Estimates, from a fitted model

Ba3La2B6O15? ML-estimated average volume per atom is 13.57 Å^3.
Bear in mind that KTaPS6 has an ML-estimated average atomic volume of 24.8 Å³ per atom.
The ML-estimated mean atomic volume exhibited by SrNi2B2 [Fddd, No. 70] is 12.7 Å³.
In YNiSb2 (P-3m1) the ML-estimated volume per atom V₀ is 21.9 Å³ at room temperature.
-- ML-estimated volume per atom of PBi(SeO4)2 is 14.10 Å³
Yes — the room-temperature ML-estimated volume per atom of Dy2C2O7 is 11.8 Å³ per atom.